Formula & Symmetry & Theory & Result \\
\hline
K3HPdO4 & C2/c & ML-r2SCAN meta-GGA & average sound velocity 2.60 km s⁻¹ \\
Pt$_{5}$S$_{2}$ & C2/c & ML-r2SCAN meta-GGA & ε$_{2}$^inter(1 eV) 42.7 \\